monoclinic SrSnO<sub>2</sub> (C2/c); ML-DFT (r2SCAN); mean electron effective mass 0.5 electron masses
orthorhombic Li<sub>2</sub>Hg<sub>2</sub>(SeO<sub>4</sub>)<sub>3</sub> (Pbcn); ML-DFT (r2SCAN); mean electron effective mass 0.5 electron masses
orthorhombic CsNpO<sub>4</sub> (Pbcm); ML-DFT (r2SCAN); mean electron effective mass 16 electron masses
hexagonal Si<sub>2</sub>BO<sub>4</sub>N (P6<sub>3</sub>/m); ML-r2SCAN+rVV10; mean electron effective mass 0.6 electron masses
monoclinic KSrRhH<sub>6</sub> (C2); ML-DFT (r2SCAN); mean electron effective mass 0.9 electron masses
monoclinic CuRuTaO<sub>6</sub> (Pc); ML-r2SCAN+U; mean electron effective mass 2.6 electron masses
monoclinic Sn<sub>12</sub>Ge<sub>11</sub>TeO<sub>48</sub> (C2/c); ML-DFT (r2SCAN); mean electron effective mass 0.3 electron masses
orthorhombic YAlInS<sub>3</sub> (Cmcm); ML-DFT (r2SCAN); mean electron effective mass 0.9 electron masses
(NO)(AsF6) (I213); ML-r2SCAN+rVV10; mean electron effective mass 22 electron masses
orthorhombic KBeCrS<sub>3</sub> (Cmcm); ML-DFT (r2SCAN); mean electron effective mass 1.2 electron masses
orthorhombic CeTlPtS<sub>4</sub> (Pbcm); ML-DFT (r2SCAN); mean electron effective mass 2.1 electron masses
triclinic BiGeF<sub>5</sub> (P1); ML-DFT (r2SCAN); mean electron effective mass 1.3 electron masses
monoclinic AlGaWO<sub>6</sub> (Cm); ML-DFT (r2SCAN); mean electron effective mass 1.4 electron masses
orthorhombic CuAlSn<sub>2</sub>P<sub>4</sub> (Pmn2<sub>1</sub>); ML-r2SCAN+rVV10; mean electron effective mass 0.26 electron masses
triclinic CsKCrO<sub>4</sub> (P-1); ML-DFT (r2SCAN); mean electron effective mass 13 electron masses
triclinic CaTiTeO<sub>6</sub> (P-1); ML-DFT (r2SCAN); mean electron effective mass 1.6 electron masses
monoclinic PtGeS<sub>3</sub> (C2/m); ML-r2SCAN+rVV10; mean electron effective mass 0.5 electron masses
orthorhombic Ba<sub>2</sub>OI<sub>2</sub> (Ibam); ML-r2SCAN+rVV10, without spin-orbit coupling, over all directions; mean electron effective mass 0.5 electron masses
hexagonal InTlSe<sub>3</sub> (P6<sub>1</sub>); ML-r2SCAN+rVV10; mean electron effective mass 0.25 electron masses
SrLa5F17 (C222); ML-DFT (r2SCAN); mean electron effective mass 28 electron masses
rhombohedral Ag<sub>3</sub>Bi<sub>3</sub>TiSe<sub>8</sub> (R-3m); ML-r2SCAN+rVV10; mean electron effective mass 1.4 electron masses
orthorhombic Cs<sub>2</sub>PdRh<sub>2</sub>I<sub>2</sub>F<sub>14</sub> (Pmm2); ML-r2SCAN+rVV10; mean electron effective mass 12 electron masses
monoclinic KNa<sub>2</sub>InCl<sub>4</sub> (P2/m); ML-r2SCAN+rVV10; mean electron effective mass 0.7 electron masses
orthorhombic CaSiN<sub>2</sub> (Pna2<sub>1</sub>); ML-r2SCAN, without spin-orbit coupling, over all directions; mean electron effective mass 1.5 electron masses
BiMnSbO6 (P312); ML-r2SCAN+U; mean electron effective mass 1.6 electron masses
triclinic RaLaNiNbO<sub>6</sub> (P1); ML-r2SCAN+U; mean electron effective mass 5 electron masses
NaNbOH2Cl2 (C2); ML-r2SCAN+rVV10; mean electron effective mass 2.6 electron masses
trigonal ZnBeS<sub>2</sub> (P3m1); ML-DFT (r2SCAN); mean electron effective mass 0.5 electron masses
Sr2Si5N8 (Pnma); ML-r2SCAN+rVV10; mean electron effective mass 0.8 electron masses
Cs3Ra2Sc5Be6F34 (I41/amd); ML-DFT (r2SCAN); mean electron effective mass 23 electron masses
C6H8ClSO2 (P2/m); ML-r2SCAN+rVV10; mean electron effective mass 5 electron masses
monoclinic C<sub>10</sub>H<sub>10</sub>CdCl<sub>4</sub>N<sub>2</sub> (C2/c); ML-r2SCAN+rVV10; mean electron effective mass 5 electron masses